HfB$_2$(10$\bar{1}$1) (P6/mmm)/PtSn(10$\bar{1}$0) (P6$_3$/mmc) stack; ML-r²SCAN+rVV10 (remark: this method failed a lab check); interface separation energy: 2.15 J m-2
Im-3m Cr(100) on Pm-3m ZrRu(100); ML-r²SCAN+rVV10 (remark: this method failed a lab check); interface separation energy: 4.19 J m-2